According to ML-DFT-r2SCAN, Fe3 Ho5 In25 Zn2 [P1] has an elastic constant (C33) of 95 GPa. According to ML-DFT-r2SCAN, SrRuB4 [Cmmm] has an elastic constant (C33) of 387 GPa. At the ML-r2SCAN and PBEsol+U level, Eu1 La2 P2 [P3$_{2}$21] shows an elastic constant (C33) of 95 GPa. At the ML-DFT-r2SCAN level, O8 Si5 [C2/m] shows an elastic constant (C33) of 177 GPa. At the ML-DFT-r2SCAN level, Y2AgAu3 [P4/mmm] shows an elastic constant (C33) of 146 GPa. At the ML-DFT-r2SCAN level, LaPd6Ge4 [P-6m2] shows an elastic constant (C33) of 196 GPa. At the ML-DFT-r2SCAN level, Cu2 Mn1 S2 Se2 Sn1 [C2] shows an elastic constant (C33) of 98 GPa. According to ML-DFT-r2SCAN, N3 P2 [P$\bar{3}$m1] has an elastic constant (C33) of 213 GPa.